Within ML-r2SCAN shifted to the HSE06 gap, RbNa$_2$VS$_4$ in I-42m is found to have a refractive index at 589 nm (E ⊥ c) of 2.4.

Within ML-r2SCAN+rVV10 shifted to the HSE06 gap, RbCaPuCl$_6$ in P-31c is found to have a refractive index at 589 nm (E ⊥ c) of 1.6.

Ra$_3$SrSi$_2$O$_8$ in P-3m1 was studied in ML-r2SCAN shifted to the HSE06 gap, where its refractive index at 589 nm (E ⊥ c) equals 1.8.

Zn11Se10Cl2 in P-4m2 was studied in ML-r2SCAN+rVV10 shifted to the HSE06 gap, where its refractive index at 589 nm (E ⊥ c) equals 2.5.

Rb2SrTaO3F3 in R3m was studied in ML-r2SCAN shifted to the HSE06 gap, where its refractive index at 589 nm (E ⊥ c) equals 1.7.

Within ML-r2SCAN shifted to the HSE06 gap, Li$_3$KO$_3$ in P4$_2$/mnm is found to have a refractive index at 589 nm (E ⊥ c) of 1.6.

Mo$_6$RuPtSe$_8$O$_8$ in P3m1 was studied in ML-r2SCAN+U+rVV10 shifted to the HSE06 gap, where its refractive index at 589 nm (E ⊥ c) equals 4.3.

Within ML-r2SCAN shifted to the HSE06 gap, Cs$_3$Ag$_3$W$_2$O$_6$F$_6$ in R-3 is found to have a refractive index at 589 nm (E ⊥ c) of 1.9.

Within ML-r2SCAN+rVV10 shifted to the HSE06 gap, LuY2ScS6 in R3 is found to have a refractive index at 589 nm (E ⊥ c) of 2.6.

sodium lanthanum oxide in R-3m was studied in ML-r2SCAN+rVV10 shifted to the HSE06 gap, where its refractive index at 589 nm (E ⊥ c) equals 1.9.

Within ML-r2SCAN+rVV10 shifted to the HSE06 gap, RbGeScBr$_6$ in P312 is found to have a refractive index at 589 nm (E ⊥ c) of 2.1.

Within ML-r2SCAN shifted to the HSE06 gap, BaCeF$_6$ in R-3 is found to have a refractive index at 589 nm (E ⊥ c) of 1.6.